Rough figures, taken from calculations and perturbed at random.

With the approximate r2SCAN+rVV10 functional, the work of separation per unit area for rhombohedral InGaZnO$_4$ (11$\bar{2}$0) deposited on orthorhombic GeSe (100) works out to 0.65 J/m2.
With approximate DFT (r2SCAN), the (0/2+) defect level above the top of the valence band for a pair made of an O interstitial and Hf-site W in monoclinic HfO$_2$ (remark: W_Hf–O_i(+2) is lower with its parts further apart) is about 0.87 eV.
The approximate r2SCAN+rVV10 work of separation per unit area for rhombohedral Mo$_3$Te$_4$ (01$\bar{1}$2) deposited on monoclinic BiSe$_2$ (100) (remark: this method failed a lab check: work of separation) is about 0.47 J/m2.
For C interstitial migration in TiO$_2$ (No. 136, rutile, q=+4), approximate DFT (r2SCAN) gives the migration barrier ΔE$_m$ in all three dimensions (upper limit) as about 1.65 eV.
Modelling Sb for Si in plane 3 (site 1, with 4 Si as neighbours) at a contact of amorphous Ti0.50Si0.50 on Si, sample 7 with approximate r2SCAN (VASP, relaxed), one finds that the electron barrier height shift is about -0.46 eV.
Approximate LDA (VASP) puts the grain boundary segregation energy per defect for a Σ5(210) grain boundary in Co with B in hole 1 at -2.44 eV.
For the diffusion barrier in the (2 0 $\bar{1}$) plane (upper limit) of Pt migration by the interstitial mechanism in Al2O3 (C2/m, θ-phase, charge 0), approximate DFT (r2SCAN) yields about 3.4 eV.
For the valence band offset E$_v$(WS$_2$) − E$_v$(GaAsO$_4$) for trigonal GaAsO$_4$ (0001) with a hexagonal WS$_2$ (0001) overlayer, the approximate r2SCAN+rVV10 with HSE06 band edges value is 3.5 eV.
We report the approximate hybrid DFT (HSE06) conduction band offset E$_c$(In$_{0.5}$Al$_{0.5}$As) − E$_c$(InP) for the interface of In$_{0.5}$Al$_{0.5}$As grown on (001) InP as about 0.2 eV.
